Machine-learning estimates, not calculations

Within ML-predicted HSE06, a calcium–fluorine defect pair (Ca$_{Si}$–F$_{i}$) in α-quartz SiO$_{2}$ in P3$_{2}$21, #154 is found to have a binding energy of the complex for Ca$_{Si}$ (q = +1) + F$_{i}$ (q = 0) ⇌ (Ca$_{Si}$-F$_{i}$) (q = +1) (positive = bound) of 2.17 eV.
An iron–titanium defect pair (FeGa–TiGa) in monoclinic Ga$_{2}$O$_{3}$ was studied in ML-HSE06, where its binding energy of the complex for Fe$_{Ga}$ (q = 0) + Ti$_{Ga}$ (q = 0) ⇌ (Fe$_{Ga}$-Ti$_{Ga}$) (q = 0) (positive = bound) equals 0.29 eV.
Argon interstitial migration in CdTe (net charge 0) was studied in estimated r²SCAN, where its migration barrier equals 0.74 eV.
Within surrogate HSE06, rhenium interstitial migration in AlAs (singly positive) is found to have a migration barrier of 1.24 eV.
Within ML-HSE06, a niobium–sulfur defect pair (NbAl–SN) in AlN (remark: shallow levels aren't counted) is found to have a transition level ε(0/−1) measured down from the CBM of 0.73 eV.
An iron–titanium defect pair (FeHf–TiHf) in monoclinic HfO$_{2}$ was studied in estimated HSE06 (remark: shallow levels aren't counted), where its transition level ε(+2/+1) measured from the VBM equals 0.22 eV.
A chlorine–fluorine defect pair (ClN–FN) in h-BN in P6$_{3}$/mmc, #194 was studied in ML-predicted HSE06 (remark: shallow levels aren't counted), where its transition level ε(+1/0) measured from the VBM equals 3.41 eV.
Within surrogate HSE06, S on O's site next to Si on Ge's site in alpha-quartz GeO2 in P3121 is found to have a binding energy of the complex for Fermi level at the host's own trapped hole's level (positive = bound) of -0.08 eV.
A tellurium–lithium defect pair (Te$_{O}$–Li$_{i}$) in monoclinic ZrO$_{2}$ was studied in estimated HSE06, where its binding energy of the complex for E$_{F}$ at midgap (positive = bound) equals 0.33 eV.
Within surrogate HSE06, a chlorine–oxygen defect pair (Cl$_{i}$–O$_{i}$) in GaN (remark: shallow levels aren't counted) is found to have a transition level ε(+1/−1) measured from the VBM of 2.12 eV.
Ca on La's site next to P on La's site in hexagonal La2O3 in P-3m1 was studied in ML-estimated HSE06, where its binding energy of the complex for Ca$_{La}$ (q = -1) + P$_{La}$ (q = -2) ⇌ (Ca$_{La}$-P$_{La}$) (q = -3) (positive = bound) equals 0.03 eV.
Within ML-estimated r²SCAN, fluorine interstitial migration in ZnO (singly positive) is found to have a migration barrier of 1.44 eV.
Within ML-predicted HSE06, a carbon–fluorine defect pair (C$_{P}$–F$_{i}$) in InP (remark: shallow levels aren't counted) is found to have a transition level ε(0/−2) measured from the VBM of 0.99 eV.
Within ML-predicted r²SCAN, arsenic interstitial migration in wurtzite BeO in P6$_{3}$mc, #186 (net charge +5) is found to have a migration barrier of 3.39 eV.
A beryllium–nickel defect pair (Be$_{Si}$–Ni$_{i}$) in Si was studied in ML-predicted HSE06, where its binding energy of the complex for Be$_{Si}$ (q = -2) + Ni$_{i}$ (q = 0) + 2 h⁺ ⇌ (Be$_{Si}$-Ni$_{i}$) (q = 0) (positive = bound) equals 1.15 eV.
An arsenic–manganese defect pair (As$_{O}$–Mn$_{i}$) in c-In$_{2}$O$_{3}$ was studied in ML-estimated HSE06, where its binding energy of the complex for neutral pair from neutral constituents (positive = bound) equals 1.58 eV.
Within ML-r²SCAN, ruthenium interstitial migration in rhombohedral YOF in R$\bar{3}$m, #166 (doubly positive) is found to have a migration barrier of 2.42 eV.
Diffusion of the Cu$_{Ca}$-V$_{Ca}$ complex in fluorite-type CaF$_{2}$ in Fm$\bar{3}$m, #225 (triply negative) was studied in ML-predicted r²SCAN, where its migration barrier equals 1.71 eV.
Diffusion of the Cl$_{O}$-V$_{O}$ complex in bixbyite Y$_{2}$O$_{3}$ in Ia$\bar{3}$, #206 (triply positive) was studied in estimated HSE06, where its migration barrier equals 1.74 eV.
An aluminum–beryllium defect pair (AlTi–BeSr) in tetragonal SrTiO$_{3}$ was studied in ML-estimated HSE06 (remark: shallow levels aren't counted), where its transition level ε(+1/0) measured from the VBM equals 0.55 eV.
Within ML-predicted HSE06, a magnesium–nitrogen defect pair (Mg$_{Si}$–N$_{i}$) in 4H-SiC in P6$_{3}$mc, #186 is found to have a binding energy of the complex for neutral pair from neutral constituents (positive = bound) of 2.4 eV.
Within ML-estimated r²SCAN, diffusion of the Na$_{N}$-V$_{N}$ complex in TiN is found to have a migration barrier of 3.59 eV.
An yttrium–carbon defect pair (Y$_{Ti}$–C$_{i}$) in anatase TiO$_{2}$ was studied in ML-estimated HSE06 (remark: shallow levels aren't counted), where its acceptor ionization energy (0/−1) equals 3.51 eV.
Within ML-r²SCAN, diffusion of the Te$_{N}$-V$_{N}$ complex in β-Si$_{3}$N$_{4}$ in P6$_{3}$/m, #176 (doubly positive) is found to have a migration barrier of 4.95 eV.
C on Se's site next to a vacancy of W in 2H-WSe2 in P63/mmc was studied in ML-predicted HSE06, where its binding energy of the complex for E$_{F}$ at midgap (positive = bound) equals 0.72 eV.
Within surrogate HSE06, vanadium migration by the interstitial mechanism in SnO2 in P42/mnm (rutile, charge +5) is found to have a migration barrier of 0.67 eV.
Within surrogate r²SCAN, aluminum interstitial migration in diamond-cubic C in Fd$\bar{3}$m, #227 (singly negative) is found to have a migration barrier of 2.64 eV.
F on O's site next to interstitial N in alpha-Al2O3 in R-3c was studied in ML-predicted HSE06 (remark: shallow levels aren't counted), where its transition level ε(+1/0) measured from the VBM equals 2.88 eV.
A hafnium–nitrogen defect pair (HfSi–NO) in Si$_{2}$N$_{2}$O in Cmc2$_{1}$, #36 was studied in ML-predicted HSE06, where its binding energy of the complex for E$_{F}$ at the VBM (positive = bound) equals 1.16 eV.
Diffusion of the Hf$_{Zn}$-V$_{Zn}$ complex in ZnSe (doubly negative) was studied in estimated r²SCAN, where its migration barrier equals 1.68 eV.
Within estimated HSE06, a niobium–chlorine defect pair (Nb$_{Ga}$–Cl$_{i}$) in GaSb is found to have a binding energy of the complex for Nb$_{Ga}$ (q = 0) + Cl$_{i}$ (q = 0) ⇌ (Nb$_{Ga}$-Cl$_{i}$) (q = 0) (positive = bound) of 0.36 eV.
Mg on Si's site next to interstitial Na in zinc-blende SiGe in F-43m (an ordered alloy) was studied in ML-estimated HSE06, where its binding energy of the complex for Mg$_{Si}$ (q = -2) + Na$_{i}$ (q = +1) ⇌ (Mg$_{Si}$-Na$_{i}$) (q = -1) (positive = bound) equals 0.87 eV.